Values estimated by a neural network (not first-principles results).

ML-DFT-r2SCAN run on orthorhombic Al2Cs2Si3O10 in #43 finished: electron polaron binding energy = 152 meV
ML-DFT-r2SCAN run on orthorhombic Pd2IrZr6Y6S in #21 finished: universal anisotropy = 0.3
ML-DFT-r2SCAN run on tetragonal Pt14NiY in #123 finished: spin polarization at E_F = -16 %
ML-DFT-r2SCAN run on monoclinic ULa2Rb2Se6 in #12 finished: phonon band center = 107 cm^-1